Approximate values from a learned model (not first-principles results)

| crystal | space group | functional | remark | highest-frequency Γ mode without LO–TO splitting [cm⁻¹] |
|---|---|---|---|---|
| tetragonal As₄CdGe₂Mg | I-4 | ML-r²SCAN | without LO-TO splitting | 298 |
| cubic intermetallic BaPd₂ | Fd-3m | ML-r²SCAN | without LO-TO splitting | 176 |
| monoclinic BaCr₄FeLaO₁₄Rb₂ | C2/m | ML-r2SCAN+U | without LO-TO splitting | 879 |
| monoclinic Hf₅Li₄N₁₆Sr₆Ti₃ | P2₁ | ML-r²SCAN | without LO-TO splitting | 840 |
| triclinic Nd₆S₁₇Si₄ | P-1 | ML-r²SCAN | without LO-TO splitting | 588 |
| tetragonal AgAsF₄ | P4/mmm | ML-r²SCAN | without LO-TO splitting | 493 |
| orthorhombic Ag₄CrH₂O₁₀Si₂ | P2₁2₁2₁ | ML-r2SCAN+rVV10 | without LO-TO splitting | 2635 |
| triclinic F₈Fe₅O₂ | P1 | ML-r2SCAN+U | without LO-TO splitting | 652 |
| orthorhombic H₁₆C₂₁Cl₂O₆ | P222₁ | ML-r²SCAN | without LO-TO splitting | 3271 |
| trigonal aluminum lead oxide (AlPbO₃) | P-31m | ML-r²SCAN | without LO-TO splitting | 710 |
| tetragonal Hf₁₅O₃₂Si | I-42m | ML-PBEsol+U | without LO-TO splitting | 799 |
| rhombohedral B₁₃CrLaN₁₄ | R3c | ML-r2SCANh | without LO-TO splitting | 1493 |
| cubic rhodium fluoride (RhF₃) | Fd-3m | ML-r²SCAN | without LO-TO splitting | 593 |
| orthorhombic Ge₅I₈Os₁₂P₁₀Si₁₅ | P2₁2₁2 | ML-r²SCAN | without LO-TO splitting | 557 |
| orthorhombic calcium chromium oxide (Ca₃Cr₂O₇) | Cmc2₁ | ML-r2SCAN+U | without LO-TO splitting | 749 |
| SrNd2O4 | Amm2 | ML-r²SCAN | without LO-TO splitting | 544 |